Estimates, from a fitted model

ML-estimated band gap [eV]:
BaLa2Ti3Te10: 0.04
V2H6Cr2Se3O20: 2.52
Rb0.99Cs0.01TbTe2 (space group R-3m): 2.23
Ba2.6Bi2.33Ge0.67La0.4Se8: 0.92
Ba2.94Sr0.06MgPtO6: 2.73
Cu0.68Ag0.3Ga0.25In0.75Te2: 0.99
RbIn0.75Al0.25O2: 3.54
BaGePbSe4: 1.81
ordered MgS0.25Te0.75 (space group Pmn2_1): 3.44
Al0.38Co2.62O4: 1.65
K4Mo5P2O22: 3.32
Zn0.02Mg0.98F2 (space group P4_2/mnm): 12.06
Cu0.9Pb0.1WO4: 2.36
Zn0.89Mn0.11O: 3.29
Ga0.96In0.04P (space group F-43m): 2.27
Sr2SiSe4: 2.94
NdRhSe3: 0.73
ZnBO2: 3.93
SnAs1.3Bi0.7Se4 (space group R-3m): 0.70
Bi2Te1.93Se1.07: 0.25
SrAl2S4: 4.96
Cs2P2SnS6: 2.78
Ga5Sn3As2P3: 1.03
Ba0.94Sr0.06TmScCuO5: 2.20